Approximate values: calculated results with some random noise added.

The value we adopt for the approximate HSE06 + spin-orbit coupling valence band offset ΔE_v (positive if lower in In0.9375Al0.0625P0.6875Sb0.3125) of the In0.1875Al0.3125Ga0.5Sb/In0.9375Al0.0625P0.6875Sb0.3125 interface grown on GaSb(001) is 0.44 eV.
Method: approximate HSE06 + spin-orbit coupling; property: valence band offset ΔE_v (positive if lower in Al0.125Ga0.875N); structure: Al0.75Ga0.25N/Al0.125Ga0.875N on AlN(0001) (remark: this method failed a lab check: barrier for holes); value: -0.49 eV.
In the approximate dielectric-dependent hybrid + spin-orbit coupling description of the β-AlGa0.75In0.25O3/β-Al0.25In0.25Ga1.5O3 interface grown on β-Ga2O3(010) (remark: this method failed a lab check: barrier for holes), the valence band offset ΔE_v (positive if lower in β-Al0.25In0.25Ga1.5O3) is 0.0 eV.
According to approximate HSE06 + spin-orbit coupling, the valence band offset ΔE_v (positive if lower in Al0.375Ga0.625N) for the GaN/Ga0.625Al0.375N interface grown on Al0.5625Ga0.4375N(0001) (remark: this method failed a lab check: barrier for holes) equals 0.4 eV.
Property: valence band offset ΔE_v (positive if lower in In0.625Al0.375Sb); system: the Ga0.0625In0.9375Sb/Al0.375In0.625Sb interface grown on In0.875Ga0.125Sb(001); approximate HSE06 + spin-orbit coupling value: about 0.19 eV.
[approximate HSE06 + spin-orbit coupling] The valence band offset ΔE_v (positive if lower in ZnTe) for the Zn0.4375Mg0.5625Se0.4375Te0.5625/ZnTe interface grown on ZnTe(001) is about -0.59 eV.
The approximate HSE06 + spin-orbit coupling value of the valence band offset ΔE_v (positive if lower in In0.1875Al0.8125N) for Al0.4375Ga0.5625N/In0.1875Al0.8125N on GaN(0001) (remark: this method failed a lab check: barrier for holes) is about -0.18 eV.
Approximate HSE06 + spin-orbit coupling | the In0.25Al0.4375Ga0.3125N/Ga0.75In0.25N interface grown on ZnO(0001) (remark: this method failed a lab check: barrier for holes) | valence band offset ΔE_v (positive if lower in In0.25Ga0.75N) | about -0.3 eV
The approximate HSE06 + spin-orbit coupling functional places the valence band offset ΔE_v (positive if lower in Si0.28125Ge0.71875) for the Ge0.5Si0.5/Ge0.71875Si0.28125 interface grown on Si0.5Ge0.5(001) at about -0.4 eV.
Going by approximate dielectric-dependent hybrid + spin-orbit coupling, the valence band offset ΔE_v (positive if lower in β-Al0.75Ga1.25O3) for the β-Ga1.75In0.25O3/β-Ga1.25Al0.75O3 interface grown on β-Ga2O3(001) (remark: this method failed a lab check: barrier for holes) should be about 0.15 eV.
For the β-Ga1.75Al0.25O3/β-Ga2O3 interface grown on β-Al0.25Ga1.75O3(010) (remark: this method failed a lab check: barrier for holes), the valence band offset ΔE_v (positive if lower in β-Ga2O3) at the approximate dielectric-dependent hybrid + spin-orbit coupling level of theory is 0.1 eV.
The short answer is that the approximate HSE06 + spin-orbit coupling valence band offset ΔE_v (positive if lower in GaAs) for the In0.0625Al0.625Ga0.3125As/GaAs interface grown on GaAs(001) is about -0.31 eV.
If you need the valence band offset ΔE_v (positive if lower in Al0.8125Ga0.1875As) for the Ga0.9375In0.0625As/Ga0.1875Al0.8125As interface grown on Al0.8125Ga0.1875As(001), approximate HSE06 + spin-orbit coupling gives 0.4 eV.
For the Ga0.9375Al0.0625N/Ga0.25Al0.75N interface grown on Al0.5625Ga0.4375N(0001) (remark: this method failed a lab check: barrier for holes), approximate HSE06 + spin-orbit coupling gives the valence band offset ΔE_v (positive if lower in Al0.75Ga0.25N) as about 0.46 eV.
